Estimates for ideal, clean interfaces

SrNb2O6(101) grown on SrZnO2(100) by ML-predicted r2SCAN+rVV10 → ideal work of separation 0.9 J m-2
MgPd(111) grown on NbSe2(0001) by ML-predicted r2SCAN+rVV10 → ideal work of separation 1.5 J m-2
PtGe2(110) grown on Sc2O2S(0001) by ML-predicted r2SCAN+rVV10 (remark: this method failed a lab check: work of separation) → ideal work of separation 0.4 J m-2
Cu3Sn(001) grown on ZrSe2(0001) by ML-predicted r2SCAN+rVV10 (remark: this method failed a lab check: work of separation) → ideal work of separation 0.4 J m-2
AlN(10-10) grown on LiO(10-10) by ML-predicted r2SCAN+rVV10 → ideal work of separation 1.2 J m-2
CuAu(101) in contact with Ti2N(111) (anti-rutile structure) by ML-predicted r2SCAN+rVV10 (remark: this method has passed no lab check, and failed one on pairs that react) → ideal work of separation 2.6 J m-2
ZrRu(110) grown on cubic CdS(110) by ML-predicted r2SCAN+rVV10 (remark: this method failed a lab check: work of separation) → ideal work of separation 2.3 J m-2
orthorhombic perovskite BaTiO3(010) grown on FeAs2(010) by ML-predicted r2SCAN+rVV10 → ideal work of separation 0.5 J m-2